Pd6MgP2 (P-62m)
functional: ML-r²SCAN
VLT (10 nm film): 24.8 %

Co8Ga8Al3Sc (P-6m2)
functional: ML-r²SCAN
VLT (10 nm film): 29.5 %

ordered BaMg0.5Zn1.5Ni2 (P-4m2)
functional: ML-r²SCAN
VLT (10 nm film): 29.9 %

Al2Zn3Ga4Ni3 (Cmcm)
functional: ML-r²SCAN
VLT (10 nm film): 18.5 %

Al2V3 (P4/mbm)
functional: ML-r²SCAN
VLT (10 nm film): 20.7 %

MgCu2Te4 (I-42m)
functional: ML-r2SCAN+rVV10
VLT (10 nm film): 75.8 %

AlGaZn (I4mm)
functional: ML-r²SCAN
VLT (10 nm film): 7.23 %

SnRhNiLa (R3m)
functional: ML-r²SCAN
VLT (10 nm film): 29.5 %

InPtRu2 (P2_1/c)
functional: ML-r²SCAN
VLT (10 nm film): 13.3 %

Al2FeAu4Y (R-3m)
functional: ML-r²SCAN
VLT (10 nm film): 26.0 %

Ru2Sc2Si2C (C2/m)
functional: ML-r²SCAN
VLT (10 nm film): 25.8 %

Ca2Cu6Sn3Ge (P6/mmm)
functional: ML-r²SCAN
VLT (10 nm film): 25.7 %

Li2Sc3 (P4/mmm)
functional: ML-r²SCAN
VLT (10 nm film): 36.0 %

AlGaAg (I4mm)
functional: ML-r²SCAN
VLT (10 nm film): 12.9 %

Ni4HfPdSi4 (P4/mmm)
functional: ML-r²SCAN
VLT (10 nm film): 31.9 %

BiCaSr (P4/nmm)
functional: ML-r2SCAN+rVV10
VLT (10 nm film): 42.8 %

CuNiCoNb (F-43m)
functional: ML-r²SCAN
VLT (10 nm film): 15.3 %

RhPt3Ni4Ti8 (Cmmm)
functional: ML-r²SCAN
VLT (10 nm film): 24.2 %

MgAg3Nb2 (P4/mmm)
functional: ML-r²SCAN
VLT (10 nm film): 25.8 %

Pt3Co2InBa2 (Fmmm)
functional: ML-r²SCAN
VLT (10 nm film): 30.2 %

Al2ZnPtY (I-4m2)
functional: ML-r²SCAN
VLT (10 nm film): 42.1 %

Sb4Ir2GaNi (P-6m2)
functional: ML-r²SCAN
VLT (10 nm film): 24.2 %

Ga3RuMg2 (P6_3/mmc)
functional: ML-r²SCAN
VLT (10 nm film): 21.9 %

Zn5AuPt4 (P4/mmm)
functional: ML-r²SCAN
VLT (10 nm film): 33.3 %